Estimates, from a fitted model

# ML-estimated band gap [eV]
Ba3YScSe6 | 1.9
In0.57Ga0.43N | 1.7
CaHfO2.95S0.05 | 5.8
Ca3Yb2O5Br2 | 3.6
Ta3CoCu9O14 | 2.1
CsCd4P3 [P4/mmm] | 1.2
Yb0.4Gd0.6NbO4 | 4.6
K4HgGe2Se7 | 2.2
Rb4Y2CrTe4O16 | 2.6
PbHf0.4Ti0.6Zn0.009O3 | 3.7
AlP(TeO4)2 [P2_1/c] | 4.6
As1.7Ca1.3Te4 | 0.8
Se1.92Br0.67S0.08 | 1.9
La2.27Ca0.73O4 | 5.2
Sc0.6Y0.4NbPb2O6 [Pm-3m] | 3.3
Ag2HgS4Sn [I-4] | 1.4